Machine-learning estimates, not calculations

- film of hexagonal WC(10-10) on hexagonal Zr3Al3C5(0001): ML-r²SCAN+rVV10 work of separation 3.9 J/m²
- film of orthorhombic AgCd2GaS4(100) on SiC(100) (F-43m): ML-r²SCAN+rVV10 work of separation 2.5 J/m²
- R-3m Ba2PCl(01-12) on R-3c Al2O3(0001): ML-r²SCAN+rVV10 work of separation 1.5 J/m²
- film of cubic Cu3TaTe4(110) on orthorhombic LaYO3(100): ML-r²SCAN+rVV10 work of separation 0.9 J/m²
- film of TaN(11-20) (P-62m) on InSe(0001) (P63/mmc): ML-r²SCAN+rVV10 (remark: this method failed a lab check: work of separation) work of separation 0.3 J/m²
- film of tetragonal InGaAs2(100) [zincblende (110)] on SiO2(100) (I-42d): ML-r²SCAN+rVV10 work of separation 1.1 J/m²
- film of cubic KMgF3(100) on cubic AgCl(100): ML-r²SCAN+rVV10 work of separation 0.7 J/m²
- film of hexagonal Tm(0001) on orthorhombic BaAg2(112): ML-r²SCAN+rVV10 work of separation 2 J/m²
- R-3m As(0001) on Fm-3m K2SnCl6(110): ML-r²SCAN+rVV10 (remark: this method failed a lab check: work of separation) work of separation 0.2 J/m²
- film of trigonal Sc2C(10-10) on orthorhombic Rb2PtS2(011): ML-r²SCAN+rVV10 (remark: this method failed a lab check: work of separation) work of separation 1 J/m²
- film of hexagonal Ru(0001) on trigonal CaMg2N2(0001): ML-r²SCAN+rVV10 (remark: this method failed a lab check: work of separation) work of separation 1.5 J/m²
- Cmcm YGe(010) on Pm-3m NdZn(100): ML-r²SCAN+rVV10 work of separation 2.3 J/m²